Estimates, from a fitted model

Columns: ML-estimated volume per atom [Å³]; ML-estimated hardness [HV]; ML-estimated formation enthalpy [eV/atom]; ML-estimated Debye temperature θ_D [kelvins]; ML-estimated shear modulus [GPa]
NaTeGd6HO15: 13.5 681 -2.96 380 53
NaEuO2: 14.4 517 -2.81 370 48
ZnGa2H8C10Cl2: 13.4 180 -0.07 220 5.2
C10H5BrSb2N2: 14.7 246 0.20 210 6.8
Ba3Co(SnN)3: 24 388 -0.61 220 26
Zn2C7S2O7: 16.7 267 -0.76 250 9
NdIO: 25 287 -2.98 200 23
Dy3GaNiSe7: 23 428 -1.49 240 30